Estimates, from a fitted model

Columns: ML-estimated band-gap energy [eV]; ML-estimated Debye temperature θ_D [kelvins]; ML-estimated bulk modulus [GPa]; ML-estimated thermal conductivity [W/(m K)]; ML-estimated electronic dielectric constant
Er5O10Te1.84Ir0.16Cl3: 3.11 289 80 1.76 3.75
Ga2SiSe: 1.70 324 67 7.1 10.2
Re3Te4Br: 0.90 144 26 1.30 11.5
K2GeP2: 1.75 237 23 2.15 5.6
ZnFeO2Br (I4/mmm): 2.21 266 54 4.03 4.26
Rb4PbBr0.24Cl5.76: 4.31 146 14 0.449 2.71
Hg3AsO4I: 2.63 160 48 0.88 5.1
Ca3P6N8O6: 5.55 593 100 5.7 3.60
RbYb0.99Al0.01S2 (R-3m): 2.79 238 50 1.95 4.53
Ga1.93Cu0.07S2.8: 2.68 311 48 2.75 5.5
Ba2Ni0.97Ru0.03WO6 (Fm-3m): 2.93 397 150 3.54 4.51
Zn1.6Cd1.4P2: 1.00 266 68 2.16 12.7
LiHgSbS3: 2.05 184 30 0.62 7.7
Gd2Zr2S2O5: 3.21 411 130 2.79 5.3
LaNaGeS4: 3.28 242 33 1.28 5.1
Hg3AsSe3.88S0.12Br (P6_3mc): 2.13 137 28 0.335 7.7
Rb3LiCr2O8: 2.85 259 27 1.43 3.01
Li6MgBi4Ag2Br22: 2.43 146 20 0.317 4.44
GdGeKS4: 3.29 225 28 1.30 5.0
Ge3P0.1Bi2.9O10.5: 3.57 307 68 1.55 4.30
VFeSbBr3O14: 2.17 285 37 1.88 4.16
copper(II) iodide (P-3m1): 1.50 132 17 1.55 7.1
BiBr0.9Cl0.1: 0.42 108 20 0.54 8.6
Na3HoAs2: 1.11 285 39 1.94 8.2
Ba3Sn5As7: 0.44 224 46 1.26 14.6
La4InTlTe9: 0.88 181 40 0.51 9.8
Cs4Sn3Br16: 3.04 108 10 0.50 3.24
Mg0.1CrCd2.9Te4: 1.31 156 37 1.50 8.1
Nd0.7Sm0.3ScO3: 5.41 514 170 2.34 4.35
CoCsSe4: 1.25 148 17 0.96 6.4
Ag8SiSe6: 1.09 151 48 0.247 8.3
Ba2NbCdO6 (I4/mmm): 3.57 385 130 2.46 4.50